Estimated by a model fitted to DFT

Q: What does ML-predicted r2SCAN give for vacancy-mediated manganese diffusion in MgO in Fm-3m (rock-salt, on Mg's site, paired with a vacancy of Mg, charge -1)?
A: The long-range migration barrier is 2.42 eV.